Estimates for ideal, clean interfaces

R-3m B (11-20) grown on P3121 Te (10-10) / ML-predicted r2SCAN+rVV10 / ideal work of separation (W_sep) 1.76 J m⁻²
Fm-3m Pt (111) grown on Fm-3m Ir (110) / ML-predicted r2SCAN+rVV10 / ideal work of separation (W_sep) 4.53 J m⁻²
P4/mbm Ta3B2 (110) grown on Cmcm SrSn (010) / ML-predicted r2SCAN+rVV10 / ideal work of separation (W_sep) 1.9 J m⁻²
Fddd TiSi2 (001) grown on P63/mmc Be (0001) / ML-predicted r2SCAN+rVV10 / ideal work of separation (W_sep) 2.73 J m⁻²
Pmmm KAuO2 (010) grown on P4/nmm LaOBr (001) / ML-predicted r2SCAN+rVV10 / ideal work of separation (W_sep) 0.19 J m⁻²
Pm-3m TmTl (110) grown on P-43m Cu3VS4 (100) / ML-predicted r2SCAN+rVV10 (remark: this method failed a lab check: work of separation) / ideal work of separation (W_sep) 1.79 J m⁻²
P6/mmm HfB2 (0001) grown on Fm-3m Th (111) / ML-predicted r2SCAN+rVV10 / ideal work of separation (W_sep) 4.56 J m⁻²
Pm-3m TiIr3(100) on Fm-3m Ni(111) / ML-predicted r2SCAN+rVV10 / ideal work of separation (W_sep) 5.22 J m⁻²
Fm-3m LaBi (100) grown on Fm-3m Pt (111) / ML-predicted r2SCAN+rVV10 / ideal work of separation (W_sep) 2.72 J m⁻²
Pm-3m YbIn (110) grown on P42/nmc HfO2 (001) / ML-predicted r2SCAN+rVV10 (remark: this method failed a lab check: work of separation) / ideal work of separation (W_sep) 1.51 J m⁻²
P6/mmm BaAg5 (10-10) grown on Pmmn Ag3Sn (001) / ML-predicted r2SCAN+rVV10 / ideal work of separation (W_sep) 1.63 J m⁻²
P-3m1 Co2AlSi2(0001) on R-3m Sb(0001) / ML-predicted r2SCAN+rVV10 / ideal work of separation (W_sep) 0.68 J m⁻²
R-3m BaNiF6 (10-10) grown on R-3m SrZrN2 (10-14) / ML-predicted r2SCAN+rVV10 / ideal work of separation (W_sep) 2.6 J m⁻²
Fm-3m TiN (100) grown on Pmn21 Cu2MgSiS4 (010) / ML-predicted r2SCAN+rVV10 (remark: this method failed a lab check: work of separation) / ideal work of separation (W_sep) 0.66 J m⁻²
R-3 CaSnO3 (01-12) grown on Cmc21 Sr2Nb2O7 (010) / ML-predicted r2SCAN+rVV10 / ideal work of separation (W_sep) 0.98 J m⁻²
P63/mmc Hf (10-10) grown on R-3 NiTiO3 (10-11) / ML-predicted r2SCAN+rVV10 (remark: this method failed a lab check: work of separation) / ideal work of separation (W_sep) 2.65 J m⁻²